Estimates from a network trained on simulations (not first-principles results):

With ML-RPBE, we obtain for a (0001) slab of divanadium nitride (V2N) in P-3m1 an O adsorption energy (RPBE) of -2.38 eV.

Calculations on LiGdMgWO6 in P2_1 with ML-DFT (r2SCAN) (remark: without LO-TO splitting) yield an ω_max(Γ) of 844 cm-1.

Calculations on NaPtCu in Imma with ML-PBEsol + SOC yield a resistivity ρ at 300 K of 12.0 micro-ohm cm.

With ML-DFT (r2SCAN), we obtain for Ca in the Pd matrix (T = 450 K) a ΔG_seg at grain boundaries of -0.63 eV.

With ML-DFT (r2SCAN), we obtain for a-S33Te31Si25Ge11 (remark: a learned potential made the glass) a static relative permittivity ε_r of 8.5.

With ML-r²SCAN+rVV10 with HSE06 band edges, we obtain for Pd (111) on polar orthorhombic hafnia-type HfO2 (100) an n-type barrier height of 2.50 eV.

With an ML model of a dielectric-dependent hybrid + SOC, we obtain for the SrTi0.25Ge0.75O3/PbSnS3 heterojunction on a (001) CaZr0.25Hf0.75O3 substrate (remark: this method failed a lab check) a CBO (second layer relative to the first layer) of -0.70 eV.

Calculations on Pmn21 Ag3PS4(100) on I4/mmm Ca4Sb2O(001) with ML-r²SCAN+rVV10 with HSE06 band edges yield a VBO (film relative to the substrate) of -1.54 eV.